Machine-learning estimates for materials that may not exist (not calculations).

Formula & Method & Grain boundary segregation free energy [eV] \\
\hline
F solute in Ag at 600 K & ML-r2SCAN meta-GGA & -0.61 \\